Task: estimate the ML-r²SCAN+rVV10 result for a Ga3Ba12O4(3 1 0) slab (space group Im-3).
Answer: workfunction 2.33 eV

Task: estimate the ML-r²SCAN result for a SrHf3S(0 1 0) slab (space group Cmcm).
Answer: workfunction 2.47 eV